Estimates from a network trained on simulations for materials that may not exist (not first-principles results):

With ML-r2SCAN with HSE06 band edges, we obtain for AlGaSb2(110) covered by PtGa2 (remark: this method failed a lab check) an Ec − EF at the interface of 0.5 eV. With ML-r2SCAN with HSE06 band edges, we obtain for VN on 4H-SiC(000-1) (remark: this method failed a lab check) an Ec − EF at the interface of 2.2 eV.